Q: What does ML-r²SCAN+rVV10 give for BaMg$_{2}$Sb$_{2}$ in P-3m1 (at T = 300 K)?
A: The median speed (heat carriers) is 1.92 km/s.

Q: What does ML-r2SCAN give for Nd$_{2}$Zr$_{2}$O$_{5}$S$_{2}$ in I4/mmm (at T = 300 K)?
A: The median speed (heat carriers) is 2.98 km/s.

Task: estimate the ML-r²SCAN+rVV10 result for CaLuCuSeS$_{2}$ in Cmcm (at T = 300 K).
Answer: median speed (heat carriers) 2.21 km/s

Q: What does ML-r²SCAN+rVV10 give for Mn$_{2}$Cu$_{4}$Sn$_{2}$Te$_{7}$Se in P-1 (at T = 300 K)?
A: The median speed (heat carriers) is 1.65 km/s.

Task: estimate the ML-r²SCAN+rVV10 result for NaBi$_{2}$RhSe$_{5}$ in R-3m (at T = 300 K).
Answer: median speed (heat carriers) 1.59 km/s

Task: estimate the ML-r2SCAN result for Hf9Cu8SnO24 in R-3m (at 300 K).
Answer: median speed (heat carriers) 2.44 km/s

Task: estimate the ML-r²SCAN+rVV10 result for Ba$_{3}$Se$_{4}$ in P2$_{1}$/c (at T = 300 K).
Answer: median speed (heat carriers) 1.64 km/s

Q: What does ML-r2SCAN give for Na$_{3}$MoS$_{3}$F$_{3}$ in R3 (at T = 300 K)?
A: The median speed (heat carriers) is 2.23 km/s.

Task: estimate the ML-r²SCAN+rVV10 result for BiCu$_{3}$Te$_{3}$ in R-3 (at T = 300 K).
Answer: median speed (heat carriers) 1.38 km/s

Task: estimate the ML-r2SCAN result for Sr$_{3}$In$_{2}$O$_{6}$ in I4/mmm (at T = 300 K).
Answer: median speed (heat carriers) 2.64 km/s

Task: estimate the ML-r²SCAN+rVV10 result for AlOF in P3m1 (at 300 K).
Answer: median speed (heat carriers) 4.92 km/s

Q: What does ML-r²SCAN+rVV10 give for Ca$_{2}$GeSe$_{3}$ in Imm2 (at T = 300 K)?
A: The median speed (heat carriers) is 2.17 km/s.

Task: estimate the ML-r2SCAN result for Mg6Zn5Cd5Te12Se4 in Cm (at 300 K).
Answer: median speed (heat carriers) 1.76 km/s

Task: estimate the ML-r²SCAN+rVV10 result for CuBS$_{3}$ in C2/m (at T = 300 K).
Answer: median speed (heat carriers) 3.42 km/s

Q: What does ML-r²SCAN+rVV10 give for BSb in R-3 (at T = 300 K)?
A: The median speed (heat carriers) is 2.98 km/s.

Task: estimate the ML-r²SCAN+U result for Ra$_{3}$Al$_{2}$O$_{6}$ in I4/mmm (at T = 300 K).
Answer: median speed (heat carriers) 2.42 km/s

Q: What does ML-r2SCAN give for SrLa2O4 in Cmcm (at 300 K)?
A: The median speed (heat carriers) is 2.56 km/s.

Task: estimate the ML-r²SCAN+rVV10 result for Ba6Te3SeS2 in C2/m (at 300 K).
Answer: median speed (heat carriers) 1.73 km/s

Q: What does ML-r²SCAN+U give for MgInMoF$_{6}$ in P312 (at T = 300 K)?
A: The median speed (heat carriers) is 1.58 km/s.

Q: What does ML-r²SCAN+U give for CrZrNbO$_{6}$ in P4$_{2}$nm (at T = 300 K)?
A: The median speed (heat carriers) is 3.79 km/s.

Q: What does ML-r2SCAN give for Li$_{2}$Fe$_{4}$W$_{3}$O$_{15}$ in P-1 (at T = 300 K)?
A: The median speed (heat carriers) is 2.69 km/s.

Q: What does ML-r2SCAN give for Lu$_{3}$NiInS$_{7}$ in P6$_{3}$ (at T = 300 K)?
A: The median speed (heat carriers) is 2.09 km/s.

Q: What does ML-r2SCAN give for RbNdO$_{2}$ in R-3m (at T = 300 K)?
A: The median speed (heat carriers) is 2.45 km/s.

Task: estimate the ML-r2SCAN result for Ba3Y(BO3)3 in R-3 (at 300 K).
Answer: median speed (heat carriers) 2.50 km/s